## Nb (110)–ML HfS2 interface
ML-r²SCAN+rVV10 with HSE06 band edges results
remark: this method failed a lab check
Φ_Bn: 0.44 eV

## ZrSc6Be3Mo9 (P2_12_12_1, orthorhombic), neutral vacant beryllium site (Va_Be), Be-rich
ML-DFT (r2SCAN) results
defect formation energy: 1.88 eV

## NaCl (Fm-3m)
ML-r²SCAN+rVV10 results
remark: without LO-TO splitting
ω_max(Γ): 171 cm^-1

## Ba5Cr3W2O17 (Pnma)
ML-r²SCAN+U and PBEsol+U results
ε(0): 26.1

## Rb2CaV2O6 (R-3m, rhombohedral)
ML-DFT (r2SCAN) results
electron band mass: 5.0 m_0

## MnZn3PtRh3 (100) (I-43m, cubic)
ML-DFT (r2SCAN) results
r²SCAN adsorption energy of F: -0.72 eV

## Te4O4I3Cl (Amm2, orthorhombic)
ML-r²SCAN+rVV10 results
valence-band hole effective mass: 0.67 m_0

## ZnAu6Ga (Amm2, orthorhombic)
ML-DFT (r2SCAN) results
plasma frequency: 7.01 eV